Estimated by a model fitted to DFT

crystal; theory; remark; work of separation [J/m²]
ScSb(100)/hexagonal C(0001) interface; surrogate r2SCAN+rVV10; -; 0.3
LaCuOSe(100)/ZnSnF₆(011̄2) interface; surrogate r2SCAN+rVV10; -; 0.6
Cmcm TiSi2(001) on Pm-3m HoMg(100); surrogate r2SCAN+rVV10; -; 2.7
Fm-3m Co2MnGa(110) on F-43m CdS(110); surrogate r2SCAN+rVV10; this method failed a lab check: work of separation; 1.7
Ni₃C(011̄2)/YCu₅(0001) interface; surrogate r2SCAN+rVV10; -; 4.3
Sb(0001) on top of Al-terminated 211 MAX-type Ti₂AlC(0001); surrogate r2SCAN+rVV10; this method has passed no lab check, and failed one on pairs that react; 0.8
YB₂(101̄1)/LaRu₂(111) interface; surrogate r2SCAN+rVV10; -; 2.9
YB₂(101̄1)/NdCd(111) interface; surrogate r2SCAN+rVV10; -; 2.2
PdS₂(001)/Ba₂MgWO₆(100) interface; surrogate r2SCAN+rVV10; -; 0.7
Ccce AuSn4(001) on F-43m BAs(111)B; surrogate r2SCAN+rVV10; this method failed a lab check: work of separation; 1.5
LaSb(100)/PdSi(111) interface; surrogate r2SCAN+rVV10; -; 1.6
Sr(001) on top of CuAl2-type Ni₂B(112); surrogate r2SCAN+rVV10; this method has passed no lab check, and failed one on pairs that react; 2.4